Within ML-r2SCAN+rVV10 with HSE06 band edges, Imma MgB7(010) contacted by I4/mmm SrGa4(112) (remark: this method failed a lab check) is found to have an n-type Schottky barrier of 1.1 eV.

Pmc21 ScAlN2(110) [wurtzite (10-10)] contacted by Fd-3m PrMg2(110) was studied in ML-r2SCAN+rVV10 with HSE06 band edges (remark: this method failed a lab check; 4f levels left out), where its n-type Schottky barrier equals 1.5 eV.

Within ML-r2SCAN+rVV10 with HSE06 band edges, I4/m Zr5Te4(110) on Fm-3m ZrO2(111) (remark: this method failed a lab check) is found to have an n-type Schottky barrier of 0.6 eV.

F-43m InP(111)A contacted by Im-3m Ta(111), lattice match 4 was studied in ML-r2SCAN+rVV10 with HSE06 band edges (remark: this method failed a lab check), where its n-type Schottky barrier equals 0.4 eV.

P63/m Nb3S4(10-10) on F-43m GaAs(110), fit 2 was studied in ML-r2SCAN+rVV10 with HSE06 band edges (remark: this method failed a lab check), where its n-type Schottky barrier equals 0.8 eV.

Pbcn Rh2O3(100) contacted by Fd-3m Pd13Te3(100) was studied in ML-r2SCAN+rVV10 with HSE06 band edges (remark: this method failed a lab check), where its n-type Schottky barrier equals 1.3 eV.

Within ML-r2SCAN+rVV10 with HSE06 band edges, Fm-3m CdF2(110) contacted by Fd-3m HfW2(100) (remark: this method failed a lab check) is found to have an n-type Schottky barrier of 0.1 eV.

Within ML-r2SCAN+rVV10 with HSE06 band edges, Pnma YAlO3(100) contacted by I4/mmm Pt2Si(112) (remark: this method failed a lab check) is found to have an n-type Schottky barrier of 3.6 eV.

I4/mmm In(101) on Fm-3m GeTe(100) was studied in ML-r2SCAN+rVV10 with HSE06 band edges (remark: this method failed a lab check), where its n-type Schottky barrier equals 0.2 eV.

Within ML-r2SCAN+rVV10 with HSE06 band edges, I-42d ZnGeAs2(110) contacted by Pm-3m NiAl(110) (remark: this method failed a lab check) is found to have an n-type Schottky barrier of 0.4 eV.

Within ML-r2SCAN+rVV10 with HSE06 band edges, Pnma YF3(111) contacted by I4/mmm Pt2Si(112) (remark: this method failed a lab check) is found to have an n-type Schottky barrier of 4.5 eV.

Within ML-r2SCAN+rVV10 with HSE06 band edges, Fd-3m Ti2C(111) on F-43m ZnS(110) (remark: this method failed a lab check) is found to have an n-type Schottky barrier of 0.8 eV.

Im-3 IrSb3(110) contacted by Cmce Ga(111) was studied in ML-r2SCAN+rVV10 with HSE06 band edges (remark: this method failed a lab check), where its n-type Schottky barrier equals 0.8 eV.

C2/c NdNbO4(22-1) contacted by P4/mmm TiAlN2(001) [rock salt (100)], lattice match 3 was studied in ML-r2SCAN+rVV10 with HSE06 band edges (remark: this method failed a lab check; 4f levels left out), where its n-type Schottky barrier equals 0.6 eV.

F-43m CdSe(100) contacted by Pm-3m NdHg(100) was studied in ML-r2SCAN+rVV10 with HSE06 band edges (remark: this method failed a lab check; 4f levels left out), where its n-type Schottky barrier equals -0.2 eV.

P4/mbm Hf3Ge2(110) on I-42d ZnSnAs2(101) was studied in ML-r2SCAN+rVV10 with HSE06 band edges (remark: this method failed a lab check), where its n-type Schottky barrier equals 0.4 eV.

I-42d SiO2(100) contacted by R-3m Bi(0001), lattice match 4 was studied in ML-r2SCAN+rVV10 with HSE06 band edges (remark: this method failed a lab check), where its n-type Schottky barrier equals 2.9 eV.

Within ML-r2SCAN+rVV10 with HSE06 band edges, R-3m NaTmS2(10-14) contacted by P63/mmc Pt2B(0001) (remark: this method failed a lab check; 4f levels left out) is found to have an n-type Schottky barrier of 1.0 eV.

Within ML-r2SCAN+rVV10 with HSE06 band edges, P63mc GaN(0001)A contacted by Im-3m W(100) (remark: this method failed a lab check) is found to have an n-type Schottky barrier of 1.2 eV.

Within ML-r2SCAN+rVV10 with HSE06 band edges, Fm-3m Mg2Ge(110) contacted by P63/mmc V2AlC(0001) (remark: this method failed a lab check) is found to have an n-type Schottky barrier of 0.0 eV.

Within ML-r2SCAN+rVV10 with HSE06 band edges, P-3m1 Ge2Sb2Te5(0001) contacted by P-31c Ti6O(0001) (remark: this method failed a lab check) is found to have an n-type Schottky barrier of -0.1 eV.

P42/mnm GeO2(110) contacted by Fm-3m Co2FeAl(110) was studied in ML-r2SCAN+rVV10 with HSE06 band edges (remark: this method failed a lab check), where its n-type Schottky barrier equals 0.6 eV.

Pm-3m LaMg(100) on R-3m Ba2NF(10-14) was studied in ML-r2SCAN+rVV10 with HSE06 band edges (remark: this method failed a lab check), where its n-type Schottky barrier equals 0.0 eV.

Within ML-r2SCAN+rVV10 with HSE06 band edges, Pnma SrGd2O4(100) contacted by Pm-3m ScPd3(100) (remark: this method failed a lab check; 4f levels left out) is found to have an n-type Schottky barrier of 1.9 eV.

Within ML-r2SCAN+rVV10 with HSE06 band edges, R-3m Ba3P2O8(0001) contacted by Fm-3m Pt(111) (remark: this method failed a lab check) is found to have an n-type Schottky barrier of 5.5 eV.

Pmna PdP2O6(010) contacted by P-6m2 NbN(10-10) was studied in ML-r2SCAN+rVV10 with HSE06 band edges (remark: this method failed a lab check), where its n-type Schottky barrier equals 1.7 eV.

I4/mmm Ba2ZrS4(001) contacted by P4/mmm NbIr(101) was studied in ML-r2SCAN+rVV10 with HSE06 band edges (remark: this method failed a lab check), where its n-type Schottky barrier equals -0.9 eV.

Pm-3m NdCd(110) on R-3 CaPtF6(01-12) was studied in ML-r2SCAN+rVV10 with HSE06 band edges (remark: this method failed a lab check; 4f levels left out), where its n-type Schottky barrier equals 1.1 eV.

Within ML-r2SCAN+rVV10 with HSE06 band edges, Cmc21 Ca3Ti2O7(100) contacted by Cmcm ZrGe2(010) (remark: this method failed a lab check) is found to have an n-type Schottky barrier of 0.2 eV.

Within ML-r2SCAN+rVV10 with HSE06 band edges, R-3c Ga2O3(0001) contacted by I41/amd WB(001) (remark: this method failed a lab check) is found to have an n-type Schottky barrier of 1.3 eV.

Pm-3m HfIr3(111) on I41/a BaWO4(001) was studied in ML-r2SCAN+rVV10 with HSE06 band edges (remark: this method failed a lab check), where its n-type Schottky barrier equals 1.8 eV.

Within ML-r2SCAN+rVV10 with HSE06 band edges, P63/mmc Ti2AlN(0001) on R-3m Sr3P2O8(0001) (remark: this method failed a lab check) is found to have an n-type Schottky barrier of 2.8 eV.